FeV(BO3)2 (R32) | ML-r²SCAN+U | estimated least direct gap: 1.1 eV
CeMn₄Ga₈Fe₃O₂₄ (P-1) | ML-r²SCAN+U | estimated least direct gap: 0.8 eV
CaMgCo2F8 (Cmmm) | ML-r²SCAN+U | estimated least direct gap: 4.0 eV
Y₂PtTeO₈ (Cmmm) | ML-HSE06 | estimated least direct gap: 3.3 eV
KGeIO₆ (P312) | ML-r2SCAN | estimated least direct gap: 3.6 eV
CuAg₃H₄F₂₄ (P-1) | ML-HSE06 | estimated least direct gap: 2.4 eV
Rb2CaAt2Cl2 (I4/mmm) | ML-r²SCAN+rVV10 | estimated least direct gap: 3.9 eV
Sn2Al2O5 (R3) | ML-r2SCAN | estimated least direct gap: 3.2 eV
Ag₂HgGeS₄ (Pmn2₁) | ML-r²SCAN+rVV10 | estimated least direct gap: 0.7 eV
MgSeO₃ (P6₃) | ML-HSE06 | estimated least direct gap: 6.1 eV
Cs₃BiCl₂F₆ (Amm2) | ML-HSE06 | estimated least direct gap: 4.0 eV
Sr₃(TeO₆)(HfO₃) (P6₃) | ML-GW (G0W0@r²SCAN) | estimated least direct gap: 5.9 eV